Estimates for ideal, clean interfaces

orthorhombic Nb3B4(001) grown on tetragonal NbP(101) by estimated r2SCAN+rVV10 → work of separation 3.95 J/m²
tetragonal MoB(001) grown on hexagonal WS2(0001) by estimated r2SCAN+rVV10 (remark: this method failed a lab check: work of separation) → work of separation 0.56 J/m²
Cu(111) coating on Sr-terminated SrSnO3(010) by estimated r2SCAN+rVV10 (remark: this method failed a lab check: a work of adhesion's change between two substrates) → work of separation 1.07 J/m²
AgMg(110) coating on tetragonal zirconia-type ZrO2(001) by estimated r2SCAN+rVV10 (remark: this method failed a lab check: a work of adhesion's change between two substrates) → work of separation 1.05 J/m²
hexagonal Ru(0001) grown on tetragonal ZrSiS(001) by estimated r2SCAN+rVV10 → work of separation 2.15 J/m²
I41md NbAs(001) on Fm-3m PbSe(110) by estimated r2SCAN+rVV10 (remark: this method failed a lab check: work of separation) → work of separation 2.21 J/m²
Sr(111) coating on RhSi(110) by estimated r2SCAN+rVV10 (remark: this method has passed no lab check, and failed one on pairs that react) → work of separation 2.22 J/m²
cubic KMgF3(100) grown on tetragonal Ba2SnO4(001) by estimated r2SCAN+rVV10 → work of separation 2.03 J/m²